# Estimates from a network trained on simulations for possibly hypothetical materials (not calculations)

When CuAl (11-2) (C2/m)/RbSmS2 (10-14) (R-3m) is calculated with ML-r2SCAN+rVV10 with HSE06 band edges (remark: this method failed a lab check; 4f levels left out), the electron barrier height is 0.71 eV.